Machine-learning estimates, not calculations

Compound; Symmetry; System; Method; Remark; Result
hexagonal La2O3; P-3m1; Na on La's site next to Sn on La's site; ML-estimated DFT-HSE06; -; binding energy (positive if they attract) (between neutral defects) 3.4 eV
alpha-GaN; -; gallium-site sodium complexed with a carbon interstitial (Na_{Ga}–C_{i}); ML-DFT-HSE06; -; binding energy (positive if they attract) (between neutral defects) 4.49 eV
4H-SiC; P6_3mc; silicon-site indium complexed with carbon-site oxygen (In_{Si}–O_{C}); ML-DFT-HSE06; shallow levels aren't counted; transition level below conduction band (+1/0) 0.56 eV
wurtzite AlN; P63mc; As on N's site next to a vacancy of Al; estimated DFT-HSE06; shallow levels aren't counted; transition level above valence band (+2/+1) 1.46 eV